Estimated by a model fitted to DFT

With ML-estimated r2SCAN+rVV10, we obtain for Pt3Sn(111) on Ta-ended Ta2AlC(0001) (211 MAX structure) (remark: this method has passed no lab check, and failed one on pairs that react) a work of separation W<sub>sep</sub> of 4.75 J/m2.
With ML-estimated r2SCAN+rVV10, we obtain for Pmmn RuB2(001) on Pnma SrCaSi(001) (remark: this method failed a lab check: work of separation) a work of separation W<sub>sep</sub> of 2.38 J/m2.
With ML-estimated r2SCAN+rVV10, we obtain for CuAu(001) (P4/mmm) on BP(110) (F-43m) (remark: this method failed a lab check: work of separation) a work of separation W<sub>sep</sub> of 2.49 J/m2.
With ML-estimated r2SCAN+rVV10, we obtain for Pt<sub>3</sub>Te<sub>4</sub>(0001) (R-3m) on Cu(100) (Fm-3m) a work of separation W<sub>sep</sub> of 1.52 J/m2.